Crystal & Space group & Case & Functional & Remark & Result \\
\hline
MgHgZn2O4 & I-42m, #121 & - & ML-r²SCAN & - & clamped-ion dielectric permittivity ε(∞) 5.00 \\
CaPtIn5 (112) surface & P4/mmm, #123 & - & ML-RPBE & - & ΔE_H (RPBE) 0.06 eV \\
Zr6Ti17N18O3 & P-4m2 & (103) surface & ML-r²SCAN & - & surface energy σ 1.85 J/m^2 \\
BaSO4 (100)–Ni (111) interface & - & - & ML-r2SCAN+rVV10 with HSE06 band edges & - & Schottky barrier height for electrons 3.33 eV \\
Cu2CdGeTe2S2 (011) surface & P1, #1 & - & ML-r²SCAN & - & ionization potential 5.15 eV \\
orthorhombic WP2 (021) covered by pyrite-type PdAs2 (100), coincidence cell 3 & - & - & ML-r2SCAN+rVV10 & this method failed a lab check & work of separation W_sep 1.57 J/m^2 \\
SrCaO2 & I41/amd, #141 & substitutional Cd on the Ca site (CdCa) & ML-r2SCAN with HSE06 band edges & further charges may be stable & acceptor ionization energy (0/−) 4.71 eV \\
amorphous Ta48Nb38La14 oxide & - & - & ML-r2SCAN+rVV10 & a learned potential made the glass & formation energy per atom (E_form) -3.07 eV per atom \\
In(101) on HfGeO4(112) (scheelite structure) & - & - & ML-r2SCAN+rVV10 & this method failed a lab check & work of separation W_sep 1.27 J/m^2 \\
melt-quenched amorphous 55.5SiO2–39.8MgO–4.7B2O3 (mol%) & - & - & ML-r2SCAN+rVV10 & a learned potential made the glass & formation energy per atom (E_form) -2.94 eV per atom \\
Ba2MnSiClF & P-1, #2 & - & ML-r²SCAN & - & bulk modulus B 35.8 GPa \\
YGa6–α-Ga2O3 (0001) interface & - & - & ML-r2SCAN with HSE06 band edges & this method failed a lab check & Schottky barrier height for electrons 0.53 eV \\
B-terminated ScB2 (0001)–V (110) interface & - & - & ML-r2SCAN+rVV10 & this method failed a lab check & work of separation W_sep 6.59 J/m^2 \\
Pb3W gate on a-HfSiO4 & - & - & ML-r²SCAN & a learned potential made the glass; this method failed a lab check & effective work function (EWF) 4.25 eV \\
Sb2Te2S & R-3m & (0001) surface & an ML model of the study of adsorption in HSE06 (starting from r2SCAN's structures) & - & E_ads(S) from HSE06 1.29 eV \\
CuSiN2 & I-4m2 & - & ML-HSE06 & - & predicted electronic band gap 0.08 eV \\